Rough figures, taken from calculations and perturbed at random

approximate HSE06 run on baddeleyite-type HfO2, W substituting for Hf as a nearest neighbour of a single C atom replacing O (remark: the host may rearrange around C_O–W_Hf(+8); C_O–W_Hf(+8) may not be converged; the host may rearrange around C_O–W_Hf(+7); C_O–W_Hf(+7) may not be converged; C_O–W_Hf can rearrange into a lower defect) finished: thermodynamic +8/+7 level above the valence band = 1.75 eV